Estimated by a model fitted to DFT

Task: estimate the estimated r2SCAN+rVV10 result for the YB-ended YB2(11−21) (aluminium diboride structure)/Sc(0001) interface (remark: this method has passed no lab check, and failed one on pairs that react).
Answer: reversible work per unit area to separate the interface into two free surfaces 3.18 J/m^2

Q: What does estimated r2SCAN+rVV10 give for the YB6(111) (calcium hexaboride structure)/Rh(111) interface (remark: this method has passed no lab check, and failed one on pairs that react)?
A: The reversible work per unit area to separate the interface into two free surfaces is 3.69 J/m^2.

Q: What does estimated r2SCAN+rVV10 give for BeS(110) [F-43m] covered by Zn2SnO4(100) [Imma] [spinel (110)]?
A: The work per unit area to separate the interface into two free surfaces is 1.47 J/m^2.

Task: estimate the estimated r2SCAN+rVV10 result for ZnSnF6(01-12) [R-3] covered by Co2B(101) [I4/mcm] (remark: this method failed a lab check: work of separation).
Answer: work per unit area to separate the interface into two free surfaces 0.75 J/m^2

Q: What does estimated r2SCAN+rVV10 give for P6/mmm LaGa2(10-11) on I41/amd Sn(101)?
A: The work per unit area to separate the interface into two free surfaces is 1.64 J/m^2.

Task: estimate the estimated r2SCAN+rVV10 result for GaN(110) [F-43m] covered by YB12(110) [Fm-3m] (remark: this method failed a lab check: work of separation).
Answer: work per unit area to separate the interface into two free surfaces 3.41 J/m^2

Task: estimate the estimated r2SCAN+rVV10 result for YAg(111) [Pm-3m] covered by Pd4S(110) [P-42_1c].
Answer: work per unit area to separate the interface into two free surfaces 4.33 J/m^2

Task: estimate the estimated r2SCAN+rVV10 result for NaBr(100) [Fm-3m] covered by SiC2N4(100) [Pn-3m].
Answer: work per unit area to separate the interface into two free surfaces 0.31 J/m^2

Q: What does estimated r2SCAN+rVV10 give for C2/m BaBiO3(111) on Fd-3m MgRh2O4(110)?
A: The work per unit area to separate the interface into two free surfaces is 2.27 J/m^2.

Q: What does estimated r2SCAN+rVV10 give for Fd-3m HfMo2(110) on Fm-3m K2Se(110) (remark: this method failed a lab check: work of separation)?
A: The work per unit area to separate the interface into two free surfaces is 1.38 J/m^2.

Task: estimate the estimated r2SCAN+rVV10 result for CaBr2(010) [Pnnm] covered by Ti2AlN(10-10) [P6_3/mmc] (remark: this method failed a lab check: work of separation).
Answer: work per unit area to separate the interface into two free surfaces 0.46 J/m^2

Task: estimate the estimated r2SCAN+rVV10 result for P63/mmc BaAgSb(10-12) on C2/m MgV2O6(001).
Answer: work per unit area to separate the interface into two free surfaces 1.08 J/m^2

Q: What does estimated r2SCAN+rVV10 give for B(11-20) [R-3m] covered by Co2MnGa(110) [Fm-3m] (remark: this method failed a lab check: work of separation)?
A: The work per unit area to separate the interface into two free surfaces is 3.43 J/m^2.

Q: What does estimated r2SCAN+rVV10 give for P63/mmc Na3As(0001) on P63mc CdS(0001)B?
A: The work per unit area to separate the interface into two free surfaces is 1.2 J/m^2.

Q: What does estimated r2SCAN+rVV10 give for Nb(110) [Im-3m] covered by TiW(110) [Fd-3m] [bcc (110)]?
A: The work per unit area to separate the interface into two free surfaces is 5.4 J/m^2.

Task: estimate the estimated r2SCAN+rVV10 result for KYS2(10-14) [R-3m] covered by AlInAs2(100) [P-4m2] [zincblende (110)].
Answer: work per unit area to separate the interface into two free surfaces 0.6 J/m^2

Task: estimate the estimated r2SCAN+rVV10 result for Sr2SnS4(010) [Ama2] covered by YGe3(010) [Cmcm] (remark: this method failed a lab check: work of separation).
Answer: work per unit area to separate the interface into two free surfaces 1.36 J/m^2

Q: What does estimated r2SCAN+rVV10 give for P63/mmc Ti3SiC2(10-12) on P6/mmm AlB2(10-12)?
A: The work per unit area to separate the interface into two free surfaces is 3.49 J/m^2.

Q: What does estimated r2SCAN+rVV10 give for Co2Si(101) [Pnma] covered by Sn(100) [I4_1/amd]?
A: The work per unit area to separate the interface into two free surfaces is 2.86 J/m^2.

Task: estimate the estimated r2SCAN+rVV10 result for the OsB2(110) (ruthenium diboride structure)/Pb(111) interface (remark: this method has passed no lab check, and failed one on pairs that react).
Answer: reversible work per unit area to separate the interface into two free surfaces 1.49 J/m^2

Q: What does estimated r2SCAN+rVV10 give for CaF2(110) [Fm-3m] covered by Zr5Si3(10-10) [P6_3/mcm] (remark: this method failed a lab check: work of separation)?
A: The work per unit area to separate the interface into two free surfaces is 1.22 J/m^2.

Q: What does estimated r2SCAN+rVV10 give for R-3m PdCoO2(0001) on Fm-3m LaMg3(100)?
A: The work per unit area to separate the interface into two free surfaces is 4.9 J/m^2.

Task: estimate the estimated r2SCAN+rVV10 result for Ta3AlC2(0001) [P6_3/mmc] covered by Cu3Au(111) [Pm-3m].
Answer: work per unit area to separate the interface into two free surfaces 4.03 J/m^2

Task: estimate the estimated r2SCAN+rVV10 result for LuRh2(111) [Fd-3m] covered by NiAs(10-10) [P6_3/mmc].
Answer: work per unit area to separate the interface into two free surfaces 2.93 J/m^2